Estimated by a model fitted to DFT

Within ML-estimated r2SCAN+rVV10, Im-3m Li(110) on Fm-3m LaN(100) (remark: this method failed a lab check: work of separation) is found to have an ideal work of separation of 0.88 J/m².
Within ML-estimated r2SCAN+rVV10, the cubic ZrC (100)/cubic HoTe (100) interface is found to have an ideal work of separation of 1.23 J/m².
Within ML-estimated r2SCAN+rVV10, the tetragonal MoSi₂ (001)/hexagonal Mo₂GaC (10-12) interface is found to have an ideal work of separation of 3.08 J/m².
Within ML-estimated r2SCAN+rVV10, the orthorhombic ScGe (111)/cubic YSb (100) interface is found to have an ideal work of separation of 1.33 J/m².